Estimates for ideal, clean interfaces

Q: What does ML-r²SCAN+rVV10 give for P42/nmc Nb4O5(201) on I-42d CuBS2(101) (remark: this method failed a lab check: work of separation)?
A: The work of separation is 1.2 J/m².